Neural-network predictions for materials that may not exist (not calculations):

* a-C$_{42}$Si$_{31}$H$_{27}$ (ρ = 2.087 g/cm³): ML-r2SCAN+rVV10 (remark: a learned potential made the glass) formation energy 0.12 eV atom⁻¹
* a-(SiO$_{2}$)$_{0.6}$(HfO$_{2}$)$_{0.289}$(Al$_{2}$O$_{3}$)$_{0.111}$: ML-r2SCAN+rVV10 (remark: a learned potential made the glass) formation energy -3.17 eV atom⁻¹
* a-(MgO)$_{0.469}$(Al$_{2}$O$_{3}$)$_{0.235}$(ZnO)$_{0.296}$: ML-r2SCAN+rVV10 (remark: a learned potential made the glass) formation energy -2.73 eV atom⁻¹
* amorphous Fe$_{53}$Co$_{11}$Zr$_{10}$B$_{26}$ alloy (at.%): ML-r2SCAN meta-GGA (remark: a learned potential made the glass) formation energy -0.07 eV atom⁻¹
* amorphous Ni53Mg28P19: ML-r2SCAN meta-GGA (remark: a learned potential made the glass) formation energy -0.37 eV atom⁻¹
* a-(Al$_{2}$O$_{3}$)$_{0.512}$(SiO$_{2}$)$_{0.4}$(Y$_{2}$O$_{3}$)$_{0.088}$: ML-r2SCAN+rVV10 (remark: a learned potential made the glass) formation energy -3.22 eV atom⁻¹
* a-(TeO$_{2}$)$_{0.619}$(Ta$_{2}$O$_{5}$)$_{0.29}$(TiO$_{2}$)$_{0.09}$: ML-r2SCAN+rVV10 (remark: a learned potential made the glass) formation energy -2.17 eV atom⁻¹
* a-(Y$_{2}$O$_{3}$)$_{0.786}$(TeO$_{2}$)$_{0.214}$: ML-r2SCAN+rVV10 (remark: a learned potential made the glass) formation energy -3.49 eV atom⁻¹
* a-(TiO$_{2}$)$_{0.535}$(ZrO$_{2}$)$_{0.302}$(Ta$_{2}$O$_{5}$)$_{0.099}$(Y$_{2}$O$_{3}$)$_{0.064}$: ML-r2SCAN+rVV10 (remark: a learned potential made the glass) formation energy -3.43 eV atom⁻¹
* amorphous S89Zn11 oxide: ML-r2SCAN+rVV10 (remark: a learned potential made the glass) formation energy -1.69 eV atom⁻¹
* a-(B$_{2}$O$_{3}$)$_{0.527}$(SiO$_{2}$)$_{0.351}$(MgO)$_{0.122}$: ML-r2SCAN+rVV10 (remark: a learned potential made the glass) formation energy -2.66 eV atom⁻¹
* a-(Sc$_{2}$O$_{3}$)$_{0.75}$(B$_{2}$O$_{3}$)$_{0.18}$(Na$_{2}$O)$_{0.07}$: ML-r2SCAN+rVV10 (remark: a learned potential made the glass) formation energy -3.50 eV atom⁻¹